# Properties predicted by machine learning (not calculations)

Calculations on ScMg7N2 [P-3m1] with ML-r2SCAN yield a bare plasma frequency ω$_{pl}$ of 4.69 eV.
Calculations on Pna21 ZnGeN2(100) on P-3m1 Pd3P2S8(0001) with ML-r2SCAN+rVV10 with HSE06 band edges yield a valence-band offset (ZnGeN$_2$ minus Pd$_3$P$_2$S$_8$) of 0.69 eV.
With ML-r2SCAN+rVV10, we obtain for a-S$_{42}$Se$_{32}$Sb$_{26}$ (remark: a learned potential made the glass) a Young's modulus of 17.8 GPa.
With ML-r2SCAN+rVV10, we obtain for a-SnO$_2$-In$_2$O$_3$-SiO$_2$ (18.3 mol% In$_2$O$_3$ and 8.3 mol% SiO$_2$, balance SnO$_2$) (remark: a learned potential made the glass) a formation energy E$_f$ of -1.84 eV atom⁻¹.
With ML-r2SCAN+U and HSE06, we obtain for tetragonal MgCoSi$_2$O$_6$ [P4mm] an ε$_∞$ of 2.60.
With ML-r2SCAN with HSE06 band edges, we obtain for vanadium substituting for Ir in rhombohedral CoIr$_2$S$_4$ [R3] (remark: further charges may be stable) a (+/0) thermodynamic transition level above the valence band edge of 0.41 eV.
Calculations on the Mg(0001)/monolayer PdS$_2$ junction with ML-r2SCAN+rVV10 with HSE06 band edges (remark: this method failed a lab check) yield a φ$_{Bn}$ of 0.75 eV.
With ML-r2SCAN+rVV10, we obtain for P63/mmc La(0001) on R-3m SnSb2Te4(0001) (remark: this method failed a lab check) an ideal work of separation of 1.83 J m-2.
With ML-r2SCAN+U, we obtain for Ba2FeB4 [I4/mmm] a K$_0$ of 46.0 GPa.
With ML-r2SCAN+rVV10, we obtain for a neutral Se vacancy in trigonal GaIrSe$_3$ [P$\bar{3}$m1] (Se-rich) a formation energy E$_f$ of 2.53 eV.
With ML-r2SCAN, we obtain for orthorhombic CePdGa$_3$(001) [Cmcm] a work function of 3.84 eV.
Calculations on Immm Nb3B4(001) on P63/mmc MoSe2(0001) with ML-r2SCAN+rVV10 (remark: this method failed a lab check) yield an ideal work of separation of 1.63 J m-2.
With ML-r2SCAN, we obtain for monoclinic NaCd$_{13}$Os$_3$Rh$_4$ [P2$_1$] a K$_0$ of 103 GPa.
With ML-r2SCAN with HSE06's shift, we obtain for amorphous Li$_2$O-doped La$_2$O$_3$ (23 mol% Li$_2$O) (remark: a learned potential made the glass; this method failed a lab check) an estimated optical band gap (Tauc) of 4.78 eV.
With ML-r2SCAN+rVV10 with HSE06 band edges, we obtain for the Ru(10$\bar{1}$0)/monolayer arsenene junction (remark: this method failed a lab check) a φ$_{Bn}$ of 0.96 eV.
Calculations on cubic Nb$_3$GeO$_6$F$_6$(111) [Im$\bar{3}$m] with ML-r2SCAN yield a surface formation energy of 0.47 J m-2.
With ML-r2SCAN, we obtain for ZrIn3Bi3PbO13 [Cmmm] a hole mass of 1.77 m₀.
With ML-r2SCAN, we obtain for HgNp(PO4)2 [C2/m] (remark: without LO-TO splitting) a top zone-centre optical mode of 1186 cm^-1.
Calculations on a Sb vacancy in monoclinic InSbS [Cm] with ML-HSE06 (remark: further charges may be stable) yield an acceptor ionization energy (0/−) of 0.82 eV.
With ML-r2SCAN+rVV10, we obtain for monoclinic K$_3$Dy$_2$LaTe$_6$ [P2$_1$] a heat of formation of -1.66 eV atom⁻¹.
Calculations on tetragonal Y$_2$Pt$_4$Zn$_3$Al(111) [P$\bar{4}$m2] with ML-r2SCAN yield a work function of 4.01 eV.
With ML-r2SCAN+rVV10, we obtain for a bilayer of Hf$_3$ICl$_7$ (remark: this method failed a lab check) a W$_{sep}$ of 0.218 J m-2.
Calculations on amorphous Ga30Ge26Sb22Te22 with ML-r2SCAN+rVV10 (remark: a learned potential made the glass) yield a formation energy E$_f$ of -0.01 eV atom⁻¹.
Calculations on triclinic Sn$_{12}$H$_{14}$FeN$_4$Se$_{14}$ [P$\bar{1}$] with ML-r2SCAN+U+rVV10 yield a heat of formation of -0.37 eV atom⁻¹.
With ML-r2SCAN, we obtain for TaNi2Ga on BAs(001) an interface energy of 1.03 J m-2.
With ML-r2SCAN with HSE06 band edges, we obtain for Sb on O's site in Pb5Zr4TiO15 [Cm] (in the growth that favours it most) (remark: further charges may be stable) an energy of defect formation with the Fermi level at the gap centre of 3.74 eV.
Calculations on Cr substituting for Ga in monoclinic gallium monosulfide (GaS) [C2/m] with ML-DD-RSH-CAM (remark: further charges may be stable) yield a (+/0) thermodynamic transition level above the valence band edge of 0.26 eV.
With ML-r2SCAN, we obtain for monoclinic TiFeCoRh [Pc] a heat of formation of -0.37 eV atom⁻¹.
Calculations on Fd-3m ZnAl2S4(100) on Pm-3m Sr3BiN(110) with ML-r2SCAN+rVV10 (remark: this method failed a lab check) yield an ideal work of separation of 1.19 J m-2.
Calculations on Y2Au3Sb [Pmm2] with ML-r2SCAN yield a bare plasma frequency ω$_{pl}$ of 3.96 eV.
Calculations on monoclinic Ba$_2$CaUO$_6$ [P2$_1$/c] with ML-DD-r2SCANH with spin-orbit coupling yield an estimated energy band gap of 5.16 eV.
With ML-RPBE, we obtain for the (20-3) surface of Tl2Sb2SeS3 [P-1] a ΔE_O (RPBE) of 1.59 eV.